Surrogate-model predictions

Compound & Symmetry & Case & Theory & Remark & Result \\
\hline
3C-SiC & - & complex of a single Cd atom replacing Si and interstitial Co at nearest-neighbour separation & ML-predicted HSE06 & - & binding energy (positive if they attract) (between neutral defects) 3.48 eV \\
HfO2 & Pca21 & Sn substituting for Hf adjacent to the Co_i defect & estimated HSE06 & - & binding energy of the +3 complex 0.28 eV \\
ZnS & F-43m & mobile interstitial Pt with charge +1, zinc-blende & surrogate r2SCAN & - & hopping barrier for long-range diffusion 0.54 eV \\
HfSiO4 & I41/amd & Nb in interstitial configuration with charge +3, zircon-type & ML-HSE06 & - & long-range migration barrier 0.75 eV \\
La2O3 & P-3m1 & Cu_La with a neighbouring V_La with charge -4, hexagonal & ML-predicted r2SCAN & - & migration barrier 1.58 eV \\
α-SnO & - & As on Sn's site next to Be on Sn's site & ML-predicted HSE06 & shallow levels aren't counted & +1/0 level, VBM-referenced 0.33 eV \\
beta-Si3N4 & P63/m & Mg_Si substitutional defect next to the As_Si substitutional defect & surrogate HSE06 & - & binding energy (positive if they attract) (As_Si(-1) + Mg_Si(-2) → As_Si–Mg_Si(-3)) -0.7 eV \\
HfZrO4 & Pc & complex of a Ti_Zr substitution and interstitial Co, an ordered alloy & estimated HSE06 & shallow levels aren't counted & energy of the +2/+1 transition above the valence band top 2.74 eV \\
bixbyite Y2O3 & - & substitutional Mo on the Y site next to N occupying one O site & ML-predicted HSE06 & - & complex binding energy for total charge 0 1.18 eV \\
InGaZnO4 & P2/m & Y_Ga-V_Ga complex, an ordered alloy & ML-estimated HSE06 & - & stabilization energy of the pair in Y_Ga(+1) + v_Ga(0) → Y_Ga–v_Ga(+1) 1.43 eV \\
c-BN & - & F at a N site next to an In atom occupying a B site & ML-predicted HSE06 & shallow levels aren't counted & +2/+1 thermodynamic level (from VBM) 2.93 eV \\
alpha-Al2O3 & - & Ga_Al-Sb_Al pair & surrogate HSE06 & shallow levels aren't counted & position of the +2/0 level above the VBM 4.57 eV \\
β-Ga2O3 & C2/m & Sr_Ga-Zn_Ga pair & ML-HSE06 & - & neutral binding energy 0.56 eV \\
rutile SnO2 & - & -4 state of the Ge_Sn–V_Sn complex & ML-HSE06 & - & diffusion barrier 2.32 eV \\
wurtzite AlN & - & nearest-neighbor pair of a Mg_Al substitution and lanthanum replacing an aluminum atom & ML-estimated HSE06 & - & pair binding energy at total charge +1 0.52 eV \\
zinc-blende GaAs & - & Ge at a site normally held by Ga paired with the As monovacancy at nearest-neighbour distance & estimated HSE06 & - & binding energy (attraction positive) for Ge_Ga(+1) + v_As(-1) + e⁻ → Ge_Ga–v_As(-1) 0.97 eV \\
ZnTe & F-43m & interstitial Ta atom carrying total charge 0, zinc-blende & estimated HSE06 & - & migration barrier 1.46 eV \\
Y3Al5O12 & Ia-3d & Cd(i) [0], garnet & ML-predicted r2SCAN & - & diffusion barrier 0.59 eV \\
anatase (TiO2) & - & Al on Ti's site next to interstitial Cu & ML-estimated HSE06 & - & binding energy of the pair in charge state +3 0.4 eV \\
CuAu-type InGaAs2 & - & nearest-neighbor pair of an extra, interstitial Na atom and substitutional Ta on the In sublattice, an ordered alloy & ML-estimated HSE06 & - & fixed-charge binding energy (q = +2) -0.22 eV \\
bulk 2H-MoS2 & - & Sr_Mo-H_i complex & ML-estimated HSE06 & - & energy released by the reaction Sr_Mo(-2) + H_i(+1) → Sr_Mo–H_i(-1) 1.39 eV \\
silicon & - & Bi_Si substitutional defect paired with Lu at a site normally held by Si at nearest-neighbour distance & ML-estimated HSE06 & - & binding energy (positive if they attract) (Bi_Si(+1) + Lu_Si(+1) → Bi_Si–Lu_Si(+2)) 0.28 eV \\
zircon, ZrSiO4 & - & F_O-Lu_Zr complex & ML-HSE06 & shallow levels aren't counted & 0/-2 thermodynamic level below the CBM 0.65 eV \\
α-quartz SiO2 & - & Li_Si substitutional defect in the first coordination shell of the Mg-on-Si substitution & ML-predicted HSE06 & shallow levels aren't counted & location of ε(-4/-5) above the valence band edge 5.62 eV \\